Estimates from a network trained on simulations for materials that may not exist (not calculations):

Ga2SiS5 (space group C2221), (021) surface by ML-r2SCAN => γ_surf 0.36 J/m2
Sr2YbTiO2F7 (space group Pnma), (111) surface by ML-r2SCAN => γ_surf 0.65 J/m2
GdNaTe₂ (space group R-3m), (0001) surface by ML-r2SCAN => γ_surf 0.35 J/m2
VTiSn₃N₅ (space group P2₁), (102) surface by ML-r2SCAN => γ_surf 0.72 J/m2
IrTlCs₂F₆ (space group Fm-3m), (110) surface by ML-r2SCAN => γ_surf 0.36 J/m2
InTeBr (space group P2₁/c), (10-1) surface by ML-r²SCAN+rVV10 => γ_surf 0.20 J/m2
NaBa3SrB3N6 (space group R-3m), (10-10) surface by ML-r2SCAN => γ_surf 0.87 J/m2
CuPrSb₂ (space group P4/nmm), (100) surface by ML-r2SCAN => γ_surf 0.90 J/m2
TiSrTeO₆ (space group P312), (0001) surface by ML-r2SCAN => γ_surf 0.88 J/m2
Ir₂CsO₆ (space group P321), (10-10) surface by ML-r2SCAN => γ_surf 0.79 J/m2
V4AuAlC2 (space group P-6m2), (0001) surface by ML-r2SCAN => γ_surf 1.93 J/m2
WAs₂O₇ (space group P2₁/c), (10-2) surface by ML-r²SCAN+U => γ_surf 0.40 J/m2
SnLaFe (space group F-43m), (110) surface by ML-r2SCAN => γ_surf 0.79 J/m2
strontium magnesium molybdate (space group P6₃/m), (23-50) surface by ML-r²SCAN+U => γ_surf 1.18 J/m2
ScMnCaSrO₃S (space group P4/nmm), (100) surface by ML-r2SCAN => γ_surf 0.93 J/m2
Ba₈As₅Br (space group I-4), (001) surface by ML-r²SCAN+rVV10 => γ_surf 0.64 J/m2